a-SiO2/a-HfO2 heterostructure with a ternary oxide interlayer of 50 cation% Mg and 50 cation% Nd by ML-DFT-r2SCAN (remark: a learned potential made the glass; this method failed a lab check; the HfO2 is largely crystalline) => ΔVT -0.476 V
MnVB2Mo2W2C5 (Cmmm, No. 65) by ML-DFT-r2SCAN => predicted Eg 0.00 eV
AlGaP (Al fraction 0.0625)/AlGaP (Al fraction 0.9375) on a (001) Al0.0625Ga0.9375As substrate by ML-HSE06 + SOC (remark: this method failed a lab check) => CBM of Al0.9375Ga0.0625P relative to Al0.0625Ga0.9375P -0.30 eV
LiMgNbO4 (P4_322, No. 95), (100) slab, from the bulk band edges by ML-DFT-r2SCAN => IP 6.74 eV
YBiSe3 (P2_1/m, No. 11), Zr-for-Y substitution (ZrY) by ML-DFT-HSE06 (remark: further charges may be stable) => E(+1/0) - E_VBM 1.65 eV
CoSO3 (C2/m, No. 12), at T = 300 K by ML-r2SCAN+rVV10 => lattice thermal conductivity κ_pure of isotopically pure material 3.4 W m⁻¹ K⁻¹
NaAg3ZrTe4 (P-43m, No. 215) by ML-r2SCAN+rVV10 => bulk modulus B 25.0 GPa
Ba3Dy4O9 (R32), (10-12) surface by ML-RPBE => ΔE_N (RPBE) 1.44 eV
Cr on Si(110) by ML-r2SCAN with HSE06 band edges (remark: this method failed a lab check) => Schottky barrier to the conduction band 0.45 eV
amorphous Si23B14.1O54N8.8 by ML-r2SCAN+rVV10 (remark: a learned potential made the glass) => mass per unit volume 2.14 g cm⁻³
Na10Be4Si4O17 (P-43m) by ML-DFT-r2SCAN (remark: without LO-TO splitting) => highest-frequency Γ mode without LO–TO splitting 1071 cm^-1
TiSi-terminated Ti5Si3(0001)–Zn(0001) interface by ML-r2SCAN+rVV10 (remark: this method failed a lab check) => work of separation (WoS) 2.27 J/m²
Fm-3m Co2MnSi(110)/P4_2/mnm SnO2(110) by ML-r2SCAN+rVV10 (remark: this method failed a lab check) => work of interfacial separation 1.82 J/m²
Ti2AsN (R3m, No. 160) by ML-DFT-r2SCAN => predicted Eg 0.00 eV
amorphous Nb0.6Si0.4O2.3 on 3C-SiC by ML-r2SCAN with hybrid band edges (remark: a learned potential made the glass; this method failed a lab check) => ΔEc (Nb0.6Si0.4O2.3 minus 3C-SiC) 1.12 eV
amorphous Si-Sc-O (cation ratio Si:Sc = 66:34) by ML-DFT-HSE06 (remark: a learned potential made the glass) => predicted band gap (tail states included) 5.62 eV
Sr2Al (Pnma, No. 62) by ML-DFT-r2SCAN => shear modulus μ 11.6 GPa
Sc3C2 (Pnma, No. 62), (101) slab by ML-DFT-r2SCAN => electron work function 3.19 eV
Li2PbBe13Se16 (I-42m) by ML-r2SCAN+rVV10 => ΔHf -0.88 eV atom⁻¹
Mg3V10Ga6Pd9 (C2/m, No. 12) by ML-DFT-r2SCAN => shear modulus μ 53 GPa
BaZn2LiIn (I4mm, No. 107) by ML-DFT-r2SCAN => predicted Eg 0.00 eV
a-SiO2/a-HfO2 heterostructure with a ternary oxide interlayer of 75 cation% Yb and 25 cation% Ge by ML-DFT-r2SCAN (remark: a learned potential made the glass; this method failed a lab check; the HfO2 is largely crystalline) => ΔVT -0.212 V
Lu2Rh2Sn (P4/mbm, No. 127), (210) slab by ML-DFT-r2SCAN => electron work function 3.81 eV
InGaO3 (Cmcm, No. 63), neutral Ga monovacancy (VGa), in the gallium-rich limit by ML-DFT-r2SCAN => defect formation enthalpy ΔHf 9.11 eV